1. ZnIr$_2$Cu$_4$ in #12: ML-r2SCAN elastic constant (C13) 130 GPa
2. BaRhRuTa in #47: ML-r2SCAN elastic constant (C13) 53 GPa
3. Al$_2$MgTe$_2$Se$_2$ in #1: ML-r2SCAN+rVV10 elastic constant (C13) 26 GPa
4. Ag$_3$NiHf$_2$ in #99: ML-r2SCAN elastic constant (C13) 104 GPa
5. La6Zr3Si3P11Pd12 in P21/c: ML-r2SCAN elastic constant (C13) 89 GPa
6. Pd$_2$LaCa$_2$ in #71: ML-r2SCAN elastic constant (C13) 33 GPa
7. Zn$_4$AgNi in #12: ML-r2SCAN elastic constant (C13) 89 GPa
8. SmOF in Fddd: ML-r2SCAN elastic constant (C13) 97 GPa
9. HfTe2As8 in P-4n2: ML-r2SCAN+rVV10 elastic constant (C13) 18 GPa
10. SrBa$_2$F$_6$ in #136: ML-r2SCAN elastic constant (C13) 37 GPa
11. V$_4$Si$_7$ in #12: ML-r2SCAN elastic constant (C13) 79 GPa
12. YCo2CAs in Cmcm: ML-r2SCAN elastic constant (C13) 109 GPa
13. IrScC$_2$ in #38: ML-r2SCAN elastic constant (C13) 126 GPa
14. Hf$_3$Y$_3$La$_2$N$_{11}$ in #6: ML-r2SCAN elastic constant (C13) 93 GPa
15. Ba3Pt2Bi4 in C2/m: ML-r2SCAN+rVV10 elastic constant (C13) 27 GPa
16. Rh$_2$Ir$_{12}$Bi$_2$SnNi$_4$ in #12: ML-r2SCAN elastic constant (C13) 122 GPa
17. HfAs in P63/mmc: ML-r2SCAN elastic constant (C13) 105 GPa
18. Al$_8$Ti$_{16}$Hf$_9$Ca$_3$ in #72: ML-r2SCAN elastic constant (C13) 52 GPa
19. ScTe3 in Cmcm: ML-r2SCAN+rVV10 elastic constant (C13) 28 GPa
20. Sc2Fe2SnSiC in Cm: ML-r2SCAN elastic constant (C13) 62 GPa
21. Mg(H2AsO2)2 in Pmma: ML-r2SCAN+rVV10 elastic constant (C13) 16 GPa
22. NdEuAgSe3 in Pnma: ML-r2SCAN elastic constant (C13) 38 GPa
23. CrAs4 in C2/c: ML-r2SCAN+rVV10 elastic constant (C13) 34 GPa
24. Nb3V8MoC4 in Cm: ML-r2SCAN elastic constant (C13) 162 GPa
25. Na2CoScO4 in P-3m1: ML-r2SCAN+U elastic constant (C13) 56 GPa
26. Mn$_{12}$SiP$_3$ in #1: ML-r2SCAN elastic constant (C13) 39 GPa
27. PtZr$_{11}$Y in #12: ML-r2SCAN elastic constant (C13) 65 GPa
28. NbCdH$_7$ in #11: ML-r2SCAN elastic constant (C13) 24 GPa
29. In$_4$Rb$_9$As$_7$ in #64: ML-r2SCAN+rVV10 elastic constant (C13) 13 GPa
30. PdNi4Ru2 in R-3m: ML-r2SCAN elastic constant (C13) 131 GPa
31. Mn$_2$ErBaO$_5$ in #129: ML-r2SCAN+U elastic constant (C13) 66 GPa
32. GaNbSb in #129: ML-r2SCAN elastic constant (C13) 67 GPa